Neural-network predictions for materials that may not exist (not calculations).

a-Hf0.56La0.29Al0.15O1.526N0.17
functional: ML-r²SCAN
remark: a learned potential made the glass
static relative permittivity: 20.3

amorphous 60.8TeO2-17In2O3-22.2MgO (mol%)
functional: ML-r²SCAN
remark: a learned potential made the glass
static relative permittivity: 15.9

a-Si49Ta19S32
functional: ML-r²SCAN
remark: a learned potential made the glass
static relative permittivity: 13.4

amorphous 52.2Nb2O5-21.7B2O3-26.1SiO2 (mol%)
functional: ML-r²SCAN
remark: a learned potential made the glass
static relative permittivity: 13.2

amorphous 61.5ZrO2-28.6HfO2-9.9Al2O3 (mol%)
functional: ML-r²SCAN
remark: a learned potential made the glass
static relative permittivity: 20.1

amorphous 31.5La2O3-44.8SiO2-8.4Al2O3-15.4HfO2 (mol%)
functional: ML-r²SCAN
remark: a learned potential made the glass
static relative permittivity: 15.2

amorphous Al97Ta3 oxide
functional: ML-r²SCAN
remark: a learned potential made the glass
static relative permittivity: 8.8

a-Ti0.44Sr0.33Al0.23O1.441N0.076
functional: ML-r²SCAN
remark: a learned potential made the glass
static relative permittivity: 14.8

amorphous 85SnO2-15PbO (mol%)
functional: ML-r²SCAN
remark: a learned potential made the glass
static relative permittivity: 15.7

amorphous 83.3SiO2-12.5ZrO2-4.2Ta2O5 (mol%)
functional: ML-r²SCAN
remark: a learned potential made the glass
static relative permittivity: 5.30

amorphous Al53Si35La12 oxide
functional: ML-r²SCAN
remark: a learned potential made the glass
static relative permittivity: 8.5

amorphous 69.4In2O3-15.7Ga2O3-14.8SiO2 (mol%)
functional: ML-r²SCAN
remark: a learned potential made the glass
static relative permittivity: 14.5

amorphous 60.3Ta2O5-34.7SiO2-5Al2O3 (mol%)
functional: ML-r²SCAN
remark: a learned potential made the glass
static relative permittivity: 13.0

amorphous 50ZrO2-22Nb2O5-28TiO2 (mol%)
functional: ML-r²SCAN
remark: a learned potential made the glass
static relative permittivity: 24.6

a-Si43Se39Te18
functional: ML-r²SCAN
remark: a learned potential made the glass
static relative permittivity: 7.9

amorphous 43.7B2O3-51.9SiO2-4.4La2O3 (mol%)
functional: ML-r²SCAN
remark: a learned potential made the glass
static relative permittivity: 4.51

a-YO0.475N0.683
functional: ML-r²SCAN
remark: a learned potential made the glass
static relative permittivity: 21.0

a-S15Se85
functional: ML-r²SCAN
remark: a learned potential made the glass
static relative permittivity: 7.50

melt-quenched amorphous silicon scandium lanthanum oxynitride (Sc/(Si+Sc+La) = 0.12, La/(Si+Sc+La) = 0.02, N/(N+O) = 0.05)
functional: ML-r²SCAN
remark: a learned potential made the glass
static relative permittivity: 5.28

amorphous Si15Pb14Te71
functional: ML-r²SCAN
remark: a learned potential made the glass
static relative permittivity: 25.1

a-Hf0.49La0.45Si0.06O1.101N0.45
functional: ML-r²SCAN
remark: a learned potential made the glass
static relative permittivity: 23.2

a-As40S41Se19
functional: ML-r²SCAN
remark: a learned potential made the glass
static relative permittivity: 9.5

amorphous 38.9In2O3-38.9PbO-22.2SiO2 (mol%)
functional: ML-r²SCAN
remark: a learned potential made the glass
static relative permittivity: 15.8

amorphous Ta62Bi32Ir6 oxide
functional: ML-r²SCAN
remark: a learned potential made the glass
static relative permittivity: 23.0

amorphous 39ZnO-29SrO-25WO3-7GeO2 (mol%)
functional: ML-r²SCAN
remark: a learned potential made the glass
static relative permittivity: 12.2

amorphous 64Bi2O3-36Ta2O5 (mol%)
functional: ML-r²SCAN
remark: a learned potential made the glass
static relative permittivity: 26.9

amorphous Ga35Zn34In31 oxide
functional: ML-r²SCAN
remark: a learned potential made the glass
static relative permittivity: 13.5

amorphous 48SiO2-28HfO2-15TiO2-9ZnO (mol%)
functional: ML-r²SCAN
remark: a learned potential made the glass
static relative permittivity: 9.4

amorphous 61SiO2-29.9Al2O3-9.1ZrO2 (mol%)
functional: ML-r²SCAN
remark: a learned potential made the glass
static relative permittivity: 6.32

a-Mg39As24Te24S13
functional: ML-r²SCAN
remark: a learned potential made the glass
static relative permittivity: 13.8

a-MgO0.419N0.387
functional: ML-r²SCAN
remark: a learned potential made the glass
static relative permittivity: 11.6

amorphous 44.4SiO2-32.2ZnO-11.1B2O3-12.2CaO (mol%)
functional: ML-r²SCAN
remark: a learned potential made the glass
static relative permittivity: 6.91